| Crystal | Symmetry | Case | Theory | Result |
|---|---|---|---|---|
| InPtPd2(112) slab | I4/mmm | - | an ML model of the study of adsorption in HSE06 (starting from r2SCAN+rVV10's structures) | adsorption energy E_ads of C at the HSE06 level 2.65 eV |
| MoNi4Ge(100) slab | C2/m | - | ML-r2SCAN meta-GGA | adsorption energy E_ads of H at the r2SCAN level -0.85 eV |
| Ta6Ru7Al16(111) slab | Fm-3m | - | ML-RPBE | RPBE Ead(CO) -2.44 eV |
| TaCoP(10-10) slab | P-62m | - | ML-RPBE | RPBE ΔE_ads(*N) -1.77 eV |
| Rh2Te(213) slab | I4/mmm | - | an ML model of the study of adsorption in HSE06 (starting from r2SCAN's structures) | adsorption energy E_ads of H at the HSE06 level -0.51 eV |
| SrLa4CeNb6O24(010) slab | P-1 | - | an ML model of the study of adsorption in HSE06 (starting from r2SCAN's structures) | adsorption energy E_ads of O at the HSE06 level 3.51 eV |
| Tm5ScN4(10-14) slab | R-3m | - | an ML model of the study of adsorption in HSE06 (starting from r2SCAN's structures) | adsorption energy E_ads of N at the HSE06 level -2.94 eV |
| CdGa2SiN4 | Pmn21 | (110) surface | an ML model of the study of adsorption in HSE06+D4 (starting from r2SCAN's structures) | energy of adsorption of nitrogen from D4-corrected HSE06 2.29 eV |
| CoFe7Si8(-111) slab | P-1 | - | an ML model of the study of adsorption in HSE06+D4 (starting from r2SCAN's structures) | energy of adsorption of hydrogen from D4-corrected HSE06 -0.56 eV |
| MoPt2(101) slab | Immm | - | ML-RPBE | RPBE Ead(OH) -0.34 eV |
| BaCu2NSb(111) slab | P4/nmm | - | ML-RPBE | RPBE ΔE_ads(*S) -1.06 eV |
| La4Cu5SiNi6 | P4mm | (112) surface | an ML model of the study of adsorption in HSE06 (starting from r2SCAN's structures) | adsorption energy E_ads of N at the HSE06 level -0.99 eV |
| Sc2Fe2In(201) slab | P4/mbm | - | ML-RPBE | RPBE ΔE_ads(*N) -1.67 eV |
| CsYO2 | C2/c | (11-1) surface | an ML model of the study of adsorption in HSE06+D4 (starting from r2SCAN's structures) | energy of adsorption of hydrogen from D4-corrected HSE06 0.15 eV |
| Ti2Ta5Mo2Hg2P16(0001) slab | R-3m | - | an ML model of the study of adsorption in HSE06+D4 (starting from r2SCAN's structures) | energy of adsorption of CO from the D4-corrected HSE06 hybrid functional -0.44 eV |
| Ni3As(310) slab | I-43d | - | ML-RPBE | RPBE ΔE_ads(*O) 0.58 eV |
| Cu2CdSnO4(001) slab | I-42m | - | ML-r2SCAN meta-GGA | adsorption energy E_ads of Cl at the r2SCAN level 0.09 eV |
| Na2MnPt3(0001) slab | R-3m | - | ML-RPBE | RPBE ΔE_ads(*H) -0.39 eV |
| Pd6Sb2Se(11-20) slab | P-62m | - | ML-RPBE | RPBE Ead(CO) -1.07 eV |
| Mn4Te3Si | P-1 | (100) surface | an ML model of the study of adsorption in HSE06 (starting from r2SCAN's structures) | adsorption energy E_ads of H at the HSE06 level 0.37 eV |
| DyMg12InPt2Au6 | Pmma | (110) surface | ML-r2SCAN meta-GGA | *NH3 adsorption energy ΔE from r2SCAN -0.96 eV |
| Sr4Zn6Te3S8 | R-3m | (01-11) surface | an ML model of the study of adsorption in HSE06 (starting from r2SCAN's structures) | adsorption energy E_ads of H at the HSE06 level 0.19 eV |
| Sc3Pt(111) slab | Pm-3n | - | an ML model of the study of adsorption in HSE06+D4 (starting from r2SCAN's structures) | energy of adsorption of oxygen from D4-corrected HSE06 -3.88 eV |
| HfNbC2(110) slab | P4/mmm | - | ML-RPBE | RPBE Ead(OH) -0.32 eV |
| Ga4Bi2O9(0001) slab | P-3c1 | - | an ML model of the study of adsorption in HSE06+D4 (starting from r2SCAN's structures) | energy of adsorption of hydrogen from D4-corrected HSE06 0.57 eV |
| EuB4O7(110) slab | Pmn2_1 | - | ML-r2SCAN meta-GGA | adsorption energy E_ads of F at the r2SCAN level -1.31 eV |
| SrLaYO4(010) slab | Pca2_1 | - | ML-RPBE | RPBE ΔE_ads(*O) 1.99 eV |
| Ba2ScGaSe5(010) slab | Cmc2_1 | - | ML-RPBE | RPBE ΔE_ads(*H) 1.00 eV |
| Al4VInNi2(112) slab | I4/mmm | - | ML-RPBE | RPBE ΔE_ads(*H) -0.41 eV |
| SrAc2BeB2O8(010) slab | P2_1/c | - | ML-RPBE | RPBE ΔE_ads(*O) 2.01 eV |
| Mn2CoNi3As16(110) slab | C2/m | - | ML-RPBE | RPBE ΔE_ads(*H) 0.04 eV |
| ScNi3(111) slab | Pm-3m | - | an ML model of the study of adsorption in HSE06 (starting from r2SCAN's structures) | adsorption energy E_ads of H at the HSE06 level -1.05 eV |